Estimates for ideal, clean interfaces

## cubic Cu (100) on orthorhombic Fe₃Al₂Si₄ (010)
surrogate r2SCAN+rVV10 results
work of separation: 3.05 J/m²